Q: What does ML-r2SCAN with HSE06 band edges give for the NiB/BeTe (001) interface (remark: this method failed a lab check)?
A: The electron barrier height is 1.72 eV.

Task: estimate the ML-HSE result for Si28.4Sr9.7Y2.4O38N21.4 glass (remark: a learned potential made the glass).
Answer: predicted band gap including tail states 4.31 eV